At the ML-r²SCAN+rVV10 level, RbCr2I3 (space group C2/m) shows a largest atomic magnetic moment of 3.64 μB.